# Values estimated by a neural network (not first-principles results)

We ran ML-r2SCAN+rVV10 with HSE06 band edges on Immm Na2PtO2(011) on Pm-3m SrTiO3(110) and found that its valence band offset of Na2PtO2 with respect to SrTiO3 is 2.16 eV.
We ran ML-r2SCAN on SrMnGe (P4/nmm, no. 129) (T = 300 K) and found that its lattice contribution to thermal conductivity in the isotopically pure limit is 5.7 W/(m K).
When C7NBrF4 (Pna21) is calculated with ML-r2SCAN+rVV10, the bulk elastic modulus is 12.1 GPa.
When HfZnReMoRh2 (P-62m) is calculated with ML-r2SCAN, the plasma energy is 3.83 eV.
When InFe5Ni7Ir (P3m1, no. 156) is calculated with ML-r2SCAN, the plasma energy is 4.61 eV.
We ran ML-HSE06 on a-SiSrON (34.7 at.% Si, 2.2 at.% Sr, 46.1 at.% O and 17 at.% N) (remark: a learned potential made the glass) and found that its estimated band gap E_g including band-tail states is 4.54 eV.
We ran ML-r2SCAN on FrCs7Sc4Cd12F48 (Pnc2) and found that its bulk elastic modulus is 57 GPa.
We ran ML-HSE06 + spin-orbit coupling on InAs0.0625P0.9375/Al0.625Ga0.375As0.4375Sb0.5625 on InP(001) (remark: this method failed a lab check) and found that its valence band offset of InAs0.0625P0.9375 with respect to Al0.625Ga0.375As0.4375Sb0.5625 is -0.60 eV.
We ran ML-r2SCAN+rVV10 on a-B0.231C0.415N0.354:H (35 at.% H, density 1.783 g/cm³) (remark: a learned potential made the glass) and found that its tensile modulus is 96 GPa.
We ran ML-r2SCAN+rVV10 on trigonal La2O3(01-11)/hexagonal CuI(10-10) (remark: this method failed a lab check) and found that its W_sep is 0.61 J m⁻².
When SrCaThPo4 (P2/m, no. 10) is calculated with ML-r2SCAN, the electron band mass is 0.60 m₀.
We ran ML-r2SCAN on CsGaTe2 (I4/mcm, no. 140) (temperature: 300) and found that its κ_L (avg., isotopically pure, 300 K, r2SCAN-BTE) is 1.37 W/(m K).
We ran an ML model of the study of adsorption in HSE06+D4 (starting from r2SCAN's structures) on the (110) surface plane of Sc5Ir4Si10 (P4/mbm, no. 127) and found that its HSE06+D4 adsorption energy of fluorine is -2.33 eV.
We ran ML-r2SCAN with HSE06 band edges on a Cd-on-Ta antisite defect (Cd(Ta)) in cadmium metatantalate (C2/m, no. 12) (remark: further charges may be stable) and found that its (+/0) thermodynamic transition level above the valence band edge is 0.82 eV.
When a-ZrO2 covered by crystalline Zr3NbMg4, with 2 O/nm² at the interface is calculated with ML-r2SCAN (remark: a learned potential made the glass), the unrelaxed work of adhesion is 3.63 J m⁻².
When In4S3 (R-3) (at 300 K) is calculated with ML-r2SCAN+rVV10, the lattice contribution to thermal conductivity in the isotopically pure limit is 0.66 W/(m K).
We ran ML-r2SCAN+rVV10 with HSE06 band edges on Cu3Sn(100) on top of GeSe(100) (remark: this method failed a lab check) and found that its Schottky barrier to the conduction band is 0.73 eV.
When a neutral P vacancy in Hf3Cr3P (Fd-3m) (P-rich) is calculated with ML-r2SCAN, the formation enthalpy is 4.33 eV.
When PtGe2O6 (P42/mnm) is calculated with ML-r2SCAN, the formation energy per atom is -1.40 eV/atom.
We ran ML-r2SCAN+rVV10 on the Sb(0001)/Ti-terminated Ti2AlN(0001) interface (remark: this method failed a lab check) and found that its W_sep is 2.17 J m⁻².
When H in an interstitial position (H(i)) in ordered InAs0.5P0.5 (I-42d, no. 122) is calculated with ML-HSE06 (remark: further charges may be stable), the (+/0) thermodynamic transition level above the valence band edge is 0.93 eV.
We ran ML-HSE06 on Lu4Co4GaRh7O24 (P-1, no. 2) (remark: without LO-TO splitting) and found that its maximum zone-center phonon frequency (no LO-TO splitting) is 705 cm^-1.
We ran ML-r2SCAN+rVV10 with HSE06 band edges on HoHg(100) on top of RuGa2(001) (remark: this method failed a lab check; 4f levels left out) and found that its Schottky barrier to the conduction band is 0.88 eV.
We ran ML-HSE06 + spin-orbit coupling on AlAs0.75P0.25/AlAs0.5P0.5 on Si(001) (remark: this method failed a lab check) and found that its valence band offset of AlAs0.75P0.25 with respect to AlAs0.5P0.5 is 0.17 eV.